Predictions of a model fitted to DFT for known or invented materials:

Crystal	Symmetry	Case	Theory	E_surf [J m-2]
NaBa4Cd3	Pmmm	(001) surface	ML-r2SCAN meta-GGA	0.36
Rb2HgO2 (213)	I4/mmm	-	ML-r²SCAN+D4	0.30
CsNbF6	R-3	(14-50) surface	ML-r2SCAN meta-GGA	0.12
KSiTe2 (301)	I4/mcm	-	ML-r²SCAN+rVV10	0.28
La3Ga2 (11-20)	R-3	-	ML-r2SCAN meta-GGA	0.85
IrPt3La2	Pmmm	(110) surface	ML-r2SCAN meta-GGA	1.33
Pr6Lu2Nb6AsO2	Cmmm	(131) surface	ML-DFT (PBEsol)	1.34
Rb2Mg2Zn15 (11-23)	R-3m	-	ML-r2SCAN meta-GGA	0.64
KZnBr3 (01-12)	R-3	-	ML-r2SCAN meta-GGA	0.13
Cs2K2AlH4C (0001)	P-3	-	ML-r²SCAN+rVV10	0.12
UCoGa (20-21)	P-62m	-	ML-r2SCAN meta-GGA	1.57
KSbSe3 (012)	P2_1	-	ML-r²SCAN+rVV10	0.29
BiGaO3 (10-10)	P6_3cm	-	ML-r²SCAN+rVV10	0.67
CrAs (chromium arsenide)	Pnma	(210) surface plane	ML-r2SCAN meta-GGA	1.03
TaBO4 (tantalum borate)	I4_1/amd	(112) surface plane	ML-r2SCAN meta-GGA	1.11
PbSb2B6N6Te (01-11)	P3	-	ML-r²SCAN+rVV10	1.26
K7Zr5BiO15 (150)	C222_1	-	ML-r²SCAN+rVV10	0.97
Ca3Ni5F16 (110)	C2/c	-	ML-r²SCAN+rVV10	0.81
LiMg5Lu12O30 (100)	Amm2	-	ML-r2SCAN meta-GGA	1.04
VB	I41/amd	(105) surface	ML-DFT (PBEsol)	3.75
LiScGe2O6 (11-2)	P2_1/c	-	ML-r²SCAN+U	1.08
Mg2HgCdS4 (112)	Pmm2	-	ML-r²SCAN+rVV10	0.61
RuZn3 (10-11)	P6_3/mmc	-	ML-r2SCAN meta-GGA	1.35
Fe5AlC2 (112)	I4/mcm	-	ML-r2SCAN meta-GGA	2.08